TlCoGa3 (Pnma) by ML-r2SCAN → ΔHf -0.01 eV atom⁻¹
S3IrGa (P4/mbm) by ML-r2SCAN+rVV10 → ΔHf -0.60 eV atom⁻¹
Li2Cd3Cl8 (C2/m) by ML-r2SCAN+rVV10 → B0 28.0 GPa
Sb3AsTe6 (R3m), (11-20) surface by ML-r2SCAN+D4 → surface energy σ 0.37 J m-2
Ca3Y(BO3)3 (P-1) by ML-r2SCAN → average electron effective mass 0.69 m_e
Co4MgRu5 (P4/mmm) by ML-r2SCAN → B0 210 GPa
GaZn2VO6 (001) surface (P-1), from the bulk band edges by ML-HSE06 → valence band maximum below the vacuum level 8.25 eV
Ag2MgSiTe4 (I-42m), Sb on Si's site by an ML model of the study of a defect (r2SCAN+rVV10, against HSE06's band edges) (remark: further charges may be stable) → defect formation enthalpy at mid-gap EF under the growth conditions most favourable to the defect 1.10 eV
film of AuGa on Ge(111) by ML-r2SCAN with HSE06 band edges (remark: this method failed a lab check) → electron Schottky barrier 0.70 eV
MgZrFe3Ru (R3m) by ML-PBEsol → predicted band gap 0.00 eV
Ru (P63/mmc), dilute Rh solute by ML-r2SCAN → enthalpy of solution from the pure element 0.04 eV
Sm6Sn2Ge4O21 (Fd-3m) by ML-r2SCAN → r2SCAN-BTE orientationally averaged lattice thermal conductivity at 300 K in the isotopically pure limit 4.7 W/(m K)